ML estimates for real and hypothetical materials

We ran ML-r2SCAN+rVV10, against HSE06's band edges on S on the Cl site in K2PbSnBr2Cl4 (P1) and found that its defect's deepest level, from the nearer band edge is 0.53 eV.

When amorphous silicon zinc niobium oxynitride (Si0.65Zn0.27Nb0.08O1.4N0.247) is calculated with ML-r2SCAN with HSE06's shift (remark: a learned potential made the glass; this method failed a lab check), the refractive index at 633 nm is 1.715.

We ran ML-r2SCAN meta-GGA on K3Rh2YO6 (C2/m) and found that its r2SCAN gap without the coupling is 1.88 eV.

We ran ML-HSE06 hybrid DFT on CdPdTeO6 (P-31c) and found that its estimated least direct gap with spin-orbit coupling is 3.32 eV.

We ran ML-r2SCAN+SOC on Rb2CdSrCl6 (P-1) and found that its valence spin splitting coefficient α is 0.0000 eV Å.

When LaGa3Mo4Ru3 (I4/mmm) is calculated with ML-r2SCAN meta-GGA, the interband ε2 (2 eV) is 29.8.

We ran ML-r2SCAN meta-GGA on BaLaGa3P6O22 (P2_12_12_1) (at 300 K) and found that its median lifetime (heat carriers) is 6.7 ps.

We ran ML-r2SCAN+rVV10 on Au2BC6H3 (P-3c1) and found that its density is 6.12 g/cm³.